Surrogate-model predictions

Formula; Functional; Work of separation [J/m²]
rhombohedral molybdenum disulfide (0001)/indium monoselenide (0001) (P-6m2) stack; ML-predicted r2SCAN+rVV10; 0.27